- orthorhombic Be3MoN4 (Pmn2_1, no. 31): ML-DFT-r2SCAN shear modulus 113 GPa
- monoclinic Ca3Ga2N4 (C2/c, no. 15): ML-r²SCAN+rVV10 shear modulus 72 GPa